Machine-learning estimates, not calculations

## monoclinic HfO2, Ag occupying one Hf site and Ta on the Hf sublattice on neighbouring sites
ML-estimated HSE06 results
energy released by the reaction Ag_Hf(-2) + Ta_Hf(+1) → Ag_Hf–Ta_Hf(-1): 0.67 eV

## diamond cubic Si (space group Fd-3m), As on Si's site next to interstitial Cr
estimated HSE06 results
binding energy with pair and constituents neutral: 0.16 eV